A fitted model's guesses for possibly hypothetical materials (not simulated directly).

With ML-r2SCAN+U and HSE06, we obtain for tetragonal ScSbO4 [I41md] a maximum energy harvesting figure of merit of 0.05 GPa.
Calculations on orthorhombic NbP2O7 (niobium(IV) diphosphate) [Fdd2] with ML-r2SCAN+U and HSE06 yield a maximum energy harvesting figure of merit of 1.25 GPa.
With ML-r2SCAN+U and HSE06, we obtain for NiInTeO6 [P42nm] a maximum energy harvesting figure of merit of 6.44 GPa.
With ML-r2SCAN+U and HSE06, we obtain for monoclinic VP2S7 [P21] a maximum energy harvesting figure of merit of 0.38 GPa.
With ML-r²SCAN, we obtain for monoclinic ScDy15O24 [C2] a maximum energy harvesting figure of merit of 0.00 GPa.
Calculations on orthorhombic In4Ti2Te3O15 [Aem2] with ML-r2SCAN+rVV10 and r2SCAN yield a maximum energy harvesting figure of merit of 4.41 GPa.
Calculations on GaSbO4 [I41md] with ML-r2SCAN+U and HSE06 yield a maximum energy harvesting figure of merit of 0.00 GPa.
Calculations on monoclinic LaLiP2O7 [P21] with ML-r²SCAN yield a maximum energy harvesting figure of merit of 0.77 GPa.
Calculations on orthorhombic Cu2TaKSb2Te5S5 [Ama2] with ML-r2SCAN+rVV10 and r2SCAN yield a maximum energy harvesting figure of merit of 0.54 GPa.
With ML-r²SCAN, we obtain for triclinic Ga2BaSiS6 [P1] a maximum energy harvesting figure of merit of 1.70 GPa.
With ML-r2SCAN and HSE06, we obtain for orthorhombic Cd3Se2S [Cmc21] a maximum energy harvesting figure of merit of 1.62 GPa.
Calculations on tetragonal Au2PbF8 [I422] with ML-r²SCAN yield a maximum energy harvesting figure of merit of 0.02 GPa.
Calculations on Zn10Sn2Ge3S8O12 [P2] with ML-r²SCAN yield a maximum energy harvesting figure of merit of 1.18 GPa.
Calculations on trigonal ordered Hg0.2Zn0.8Te [P3m1] with ML-r2SCAN+rVV10 and r2SCAN yield a maximum energy harvesting figure of merit of 0.17 GPa.
Calculations on CaPdTeO6 [P312] with ML-r²SCAN yield a maximum energy harvesting figure of merit of 1.72 GPa.
With ML-r²SCAN, we obtain for trigonal WIn2O6 [P321] a maximum energy harvesting figure of merit of 2.57 GPa.
Calculations on hexagonal CrBeCe3S7 [P63] with ML-r2SCAN and HSE06 yield a maximum energy harvesting figure of merit of 2.19 GPa.
With ML-r2SCAN+U and HSE06, we obtain for cubic Ni3Mn4Be3O12Se [P-43n] a maximum energy harvesting figure of merit of 0.37 GPa.
With ML-r²SCAN, we obtain for orthorhombic GaMgSN [Pca21] a maximum energy harvesting figure of merit of 5.12 GPa.
With ML-r2SCAN+rVV10 and r2SCAN, we obtain for tetragonal VCu2AgSe4 [P-42m] a maximum energy harvesting figure of merit of 0.36 GPa.
Calculations on Nd3Au3As4 [I-43d] with ML-r²SCAN yield a maximum energy harvesting figure of merit of 1.73 GPa.
Calculations on orthorhombic BaHgSe2 [Pmc21] with ML-r2SCAN+rVV10 and r2SCAN yield a maximum energy harvesting figure of merit of 1.43 GPa.
Calculations on hexagonal SnNaAs [P63mc] with ML-r2SCAN+rVV10 and r2SCAN yield a maximum energy harvesting figure of merit of 0.48 GPa.
Calculations on LaPdWS6 [C2] with ML-r2SCAN+U and HSE06 yield a maximum energy harvesting figure of merit of 3.64 GPa.